Y$_3$RhPd$_2$Sn$_3$ (P$\bar{6}$2m, No. 189) was studied in ML-r2SCAN, where its v$_m$ equals 2.73 km/s.
C$_{16}$H$_{30}$N$_2$O$_4$ (C2, No. 5) was studied in ML-r²SCAN+rVV10, where its v$_m$ equals 2.42 km/s.
Zn$_4$Cr$_4$B$_4$Pt$_5$Rh (C2/m, No. 12) was studied in ML-r2SCAN, where its v$_m$ equals 2.93 km/s.
Sr3CuAu2 (Cmcm) was studied in ML-r2SCAN, where its v$_m$ equals 1.75 km/s.
GaBF$_3$ (C2/m, No. 12) was studied in ML-r2SCAN, where its v$_m$ equals 1.75 km/s.
V$_5$CuZn$_4$ (P4/mmm, No. 123) was studied in ML-r2SCAN, where its v$_m$ equals 3.40 km/s.
Ba$_3$Be$_{10}$Zn$_5$As$_{12}$ (P3m1, No. 156) was studied in ML-r²SCAN+rVV10, where its v$_m$ equals 3.46 km/s.
ZrCu$_5$Al$_7$ (Imm2, No. 44) was studied in ML-r2SCAN, where its v$_m$ equals 4.41 km/s.